Surrogate-model predictions

surrogate HSE06 run on monoclinic HfO2, complex of B in place of one Hf atom and P substituting for O finished: complex binding energy for total charge +4 = 4.78 eV
ML-estimated HSE06 run on beta-Ga2O3 in C2/m, nearest-neighbor pair of interstitial C and substitutional Li on the Ga sublattice finished: fixed-charge binding energy (q = +3) = 2.17 eV
ML-HSE06 run on 3C-SiC, platinum substituting for silicon next to a vacancy on the carbon site finished: binding energy of the +2 complex = 1.93 eV
ML-HSE06 run on α-quartz SiO2 in P3221, Be at a site normally held by Si in the first coordination shell of Si occupying one O site finished: binding energy (positive if they attract) (Be_Si(+1) + Si_O(+3) → Be_Si–Si_O(+4)) = 8.52 eV
surrogate HSE06 run on anatase TiO2 in I41/amd, Nb_Ti-Se_O complex finished: binding energy evaluated at the conduction band's bottom = -0.11 eV
surrogate HSE06 run on wurtzite GaN, interstitial F atom immediately neighbouring the Ga interstitial finished: binding energy of the neutral pair = 3.63 eV
estimated HSE06 run on diamond cubic Si in Fd-3m, 1NN complex of Zn occupying one Si site with one Be atom in an interstitial position finished: binding energy (positive if they attract) (between neutral defects) = 2.4 eV
estimated HSE06 run on zinc-blende GaAs, F_As-Sn_Ga pair finished: neutral binding energy = 0.98 eV
ML-predicted HSE06 run on germanium, nearest-neighbor pair of an O atom at an interstitial site and a S atom occupying a Ge site finished: neutral complex dissociation energy = 0.62 eV
ML-predicted HSE06 run on zinc-blende InP in F-43m, nearest-neighbour configuration of C on the P sublattice and As on the In sublattice finished: binding energy of the neutral pair = 1.49 eV
ML-predicted HSE06 run on Hf0.5Zr0.5O2 in hafnia's polar orthorhombic form, with Hf and Zr in alternate (001) planes, vacancy on the Hf sublattice directly beside one Re atom in place of a host Hf atom finished: binding energy (positive if they attract) (Re_Hf(+3) + v_Hf(-4) → Re_Hf–v_Hf(-1)) = 2.56 eV
ML-estimated HSE06 run on HfSiO4 in I41/amd, extra Ni atom between lattice sites next to Y substituting for Hf finished: binding energy (positive if they attract) (Y_Hf(-1) + Ni_i(+2) → Y_Hf–Ni_i(+1)) = 1.01 eV